Machine-learning estimates, not calculations

diamond cubic Si, Au on Si's site next to Pd on Si's site; surrogate HSE06; neutral complex dissociation energy 1.51 eV
low quartz (SiO2), V_O-F_i pair; surrogate HSE06; binding energy, neutral complex from neutral partners 3.03 eV
4H-SiC (P63mc), Ti on Si's site next to vanadium (V, which isn't a vacancy) on Si's site; ML-HSE06 hybrid DFT; pair binding energy for EF = Ev + Eg/2 (energy released on pairing) 0.21 eV
ZnSe, Ti interstitial with charge +1, zinc-blende; ML-estimated r2SCAN; migration energy 1.27 eV
polar orthorhombic HfO2 (Pca21), complex of a sodium atom occupying a hafnium site and the hafnium vacancy; ML-estimated HSE06; binding energy of the neutral pair 1.53 eV
rhombohedral LiTaO3, interstitial N atom carrying total charge -1; ML-estimated r2SCAN; rate-limiting migration barrier 0.94 eV
α-Al2O3, complex of fluorine substituting for oxygen and a Fe_Al substitution; surrogate HSE06; association energy for F_O(-1) + Fe_Al(-1) → F_O–Fe_Al(-2) 1.5 eV
crystalline InGaZnO4, with Ga and Zn ordered in rows, Ca on In's site next to Ga on Zn's site; ML-predicted HSE06; complex binding energy for total charge 0 0.36 eV
wurtzite AlN, substitutional Ga on the Al site with a single Mn atom replacing Al as its nearest neighbour; ML-HSE06; charge-conserving binding energy for Ga_Al(0) + Mn_Al(+2) → Ga_Al–Mn_Al(+2) -0.01 eV
hexagonal La2O3, substitutional Ge on the La site paired with the Ga-on-La substitution at nearest-neighbour distance; surrogate HSE06; binding energy (Fermi level at mid-gap) 0.38 eV
MoS2, Sb atom at an interstitial site in the +1 charge state, bulk 2H; ML-HSE06; kinetic barrier to long-range diffusion 0.81 eV
zinc-blende AlAs, vacancy-assisted N on As sites (with V_As) carrying total charge -2; ML-r2SCAN; migration enthalpy 2.6 eV
C (Fd-3m), Be on the C site paired with an extra, interstitial O atom; ML-HSE06; binding energy, neutral complex from neutral partners 3.89 eV
2H-WSe2, Cl_Se-Fe_i pair; ML-predicted HSE06 (remark: shallow levels aren't counted); thermodynamic +3/+2 level above the valence band 0.03 eV
BN (F-43m), complex of a Mg_B substitution and a missing N atom; ML-predicted HSE06 (remark: shallow levels aren't counted); thermodynamic +2/+1 level above the valence band 1.12 eV
anatase (TiO2), nearest-neighbour pair of P substituting for O and one C atom in place of a host Ti atom; ML-predicted HSE06; binding energy for C_Ti(0) + P_O(+3) → C_Ti–P_O(+3) 2.88 eV